Estimates, from a fitted model

For each compound: ML-estimated band gap [eV]; ML-estimated Debye temperature θ_D [K]; ML-estimated average atomic volume [Å³/atom]
KBiTe2 is 0.58 166 36.3
LuV1.2BiP0.8O8 is 2.87 355 13.12
Fe1.87Cu0.13O3 is 2.18 558 10.17
KB15 is 0.58 1111 8.49
K4(PtSe5)3 is 1.45 170 27.1
Ba3Li4B7S19 is 3.28 252 20.9
Cs2MgGe3Se7.6S0.4 is 2.15 162 31.0
NiC2(OS)2 is 2.47 291 15.64
Cd2IN is 2.06 187 23.0
Ce3S5 is 1.36 293 23.9
La3BO6 is 5.12 376 14.85
Ho0.02Tm0.98PO4 is 8.56 508 11.64
InSb0.97Tl0.03 is 0.21 203 34.2
CsYbHgS3 is 2.46 166 27.6
Sc0.11Ga0.89N is 3.47 597 11.81
Tm3Fe5O12 is 1.89 504 11.62
SrHf0.58Ti0.42O3 is 3.57 485 12.90
KFe2Bi0.95Sc0.05O5 is 1.84 359 13.67
PbSbO2Br0.2Cl0.8 is 2.76 201 19.39
Sn2PI7 is 2.08 110 39.4
Ba2Ti2Te3O14 is 3.20 360 14.67
Pb2CuTeO6 [Fm-3m] is 2.05 292 13.25
B13N1.84S0.16 is 2.52 1272 7.27
BaYN7C4 [P63mc] is 4.53 364 14.72